Working with Ca₃Cr₁.₉₄Co₀.₀₆Si₃O₁₂? Remember its ML-estimated longitudinal sound velocity is 9 mm/μs.